Throughout this document, values are a machine-learned model's estimates of what the named functional would produce, not calculations or measurements. Some random noise has been added.

The predicted E_bind (positive means attraction) for neutral pair from neutral constituents for the (V_{Y}–O_{i}) defect complex in cubic O3Y2, using estimated HSE06, is 2.5 eV.
For a system consisting of a pair made of interstitial B and interstitial O in wurtzite aluminium nitride (P6_3mc), the estimated HSE06 binding energy (positive if they attract) (between neutral defects) is 4.3 eV.
Note on the C_Te-Pd_i complex in zinc-blende ZnTe: E_bind (neutral pair from neutral constituents, positive means attraction) with estimated HSE06 is 2.0 eV.
With the estimated HSE06 functional, the association energy (neutral pair from neutral constituents, positive means attraction) for the As–Sc complex (As_O–Scᵢ) in theta-alumina works out to about 4.35 eV.
